Rough figures, taken from calculations and perturbed at random

beta-Ga2O3, substitutional Be impurity at the Ga site paired with a substitutional Sn impurity at the Ga site by approximate HSE06 → pairing energy for neutral defects (positive if bound) 3.74 eV
wurtzite GaN (space group P63mc), F in an interstitial position paired with H in an interstitial position by approximate HSE06 (remark: F_i–H_i can rearrange into a lower defect; F_i can rearrange into a lower defect) → pairing energy for neutral defects (positive if bound) 3.6 eV
anatase TiO2, Pd interstitial migration, doubly positive by approximate HSE06 → three-dimensional migration energy 1.81 eV
corundum (Al2O3), O interstitial paired with an O interstitial by approximate HSE06 → (1+/0) donor level above the valence band 1.27 eV
MgO (space group Fm-3m), Na on Mg's site next to Ti on Mg's site by approximate HSE06 → (0/1-) acceptor level above the valence band 5.6 eV
wurtzite AlN, substitutional O impurity at the N site paired with a vacancy on the N sublattice by approximate HSE06 → (1-/2-) double acceptor level above the valence band 5.03 eV
zinc-blende Si0.5Ge0.5 (space group F-43m), substitutional P impurity at the Si site paired with a substitutional Sb impurity at the Si site, an ordered alloy by approximate HSE06 (remark: P_Si(+1) can rearrange into a lower defect) → pairing energy for neutral defects (positive if bound) 0.46 eV
HfO2 (space group Pca21), substitutional Mg impurity at the Hf site paired with a substitutional Sr impurity at the Hf site by approximate HSE06 (remark: the host may rearrange around Mg_Hf–Sr_Hf(-2)) → pairing energy for Mg_{Hf}′′ + Sr_{Hf}^{×} ⇌ (Mg_{Hf}-Sr_{Hf})′′ (positive if bound) 0.77 eV
bixbyite In2O3, migration of the F_{O}–V_{O} pair, triply positive by approximate r²SCAN (remark: The guest and the vacancy have formal charges of one sign, so they may repel, and be kept together only by the definition) → three-dimensional migration energy 1.24 eV
ordered Hf0.5Zr0.5O2 (space group Pc), substitutional N impurity at the O site paired with a substitutional Sr impurity at the Hf site, an ordered alloy by approximate HSE06 (remark: the host may rearrange around N_O–Sr_Hf(+3)) → pairing energy for N_{O}^{•••} + Sr_{Hf}^{×} ⇌ (N_{O}-Sr_{Hf})^{•••} (positive if bound) 1.34 eV
SiO2 (space group P3221), Ge migration by the interstitial mechanism, α-quartz, charge 0 by approximate r²SCAN (remark: r2SCAN's barrier changed by +0.38 eV from the smaller supercell to the larger, so it may not be converged in the cell's size; The lowest form's or the saddle's largest moves, in the smaller cell and then in HSE06, add up to over 0.8 Å, so HSE06's value is less sure) → Em along [0 0 1] 1 eV
zinc-blende BN, Zr interstitial migration, net charge +4 by approximate HSE06 (remark: In r2SCAN a form with the displaced host atom further from the guest, or the host further rearranged, lies up to 0.6 eV below the lowest compact form) → three-dimensional migration energy 3.84 eV
β-Si3N4, substitutional Ti impurity at the Si site paired with a vacancy on the N sublattice by approximate HSE06 → (2-/3-) triple acceptor level below the conduction band 0.06 eV
4H-SiC, substitutional Ga impurity at the Si site paired with a vacancy on the C sublattice by approximate HSE06 → pairing energy for Ga_{Si}′ + V_{C}^{•} ⇌ (Ga_{Si}-V_{C})^{×} (positive if bound) 2.04 eV
tetragonal rutile SnO2, substitutional Ta impurity at the Sn site paired with a vacancy on the Sn sublattice by approximate HSE06 (remark: the host may rearrange around Ta_Sn–v_Sn(0); Ta_Sn–v_Sn can rearrange into a lower defect; the host may rearrange around v_Sn(-1); v_Sn can rearrange into a lower defect) → pairing energy for Ta_{Sn}^{•} + V_{Sn}′ ⇌ (Ta_{Sn}-V_{Sn})^{×} (positive if bound) 1.93 eV
rhombohedral LaAlO3 (space group R-3c), interstitial H by approximate HSE06 → (1+/1-) transition level below the conduction band 0.78 eV
2H-MoS2, substitutional P impurity at the S site paired with a substitutional Ta impurity at the Mo site by approximate HSE06 → pairing energy for P_{S}′ + Ta_{Mo}′ ⇌ (P_{S}-Ta_{Mo})′′ (positive if bound) -0.53 eV
rhombohedral YOF, Hf interstitial migration, doubly positive, unpaired electrons: 2 by approximate r²SCAN (remark: If the spin changes on the way, to 0 unpaired electrons, the barrier in r2SCAN could be as low as 3.91 eV) → migration energy for two-dimensional diffusion in the (0 0 1) plane 4.26 eV
cubic Y2O3 (space group Ia-3), substitutional Ge impurity at the Y site paired with a substitutional Zr impurity at the Y site by approximate HSE06 → (2+/0) transition level above the valence band 3.58 eV
monoclinic ZrO2, substitutional Si impurity at the Zr site paired with a substitutional Ti impurity at the Zr site by approximate HSE06 → (0/1-) acceptor level above the valence band 3.9 eV
zircon-type ZrSiO4, Cu interstitial migration, doubly positive, unpaired electrons: 1 by approximate r²SCAN → Em along [0 0 1] 0.35 eV
zinc-blende GaP, N interstitial migration, net charge 0, unpaired electrons: 1 by approximate r²SCAN → three-dimensional migration energy 0.99 eV
hexagonal La2O3 (space group P-3m1), Hf on La's site next to interstitial H by approximate HSE06 → pairing energy for Fermi level at the host's own trapped hole's level (positive if bound) 0.35 eV
zinc-blende InP (space group F-43m), O on P's site next to interstitial H by approximate HSE06 → pairing energy for O_{P}^{•} + H_{i}^{•} ⇌ (O_{P}-H_{i})^{••} (positive if bound) 0.66 eV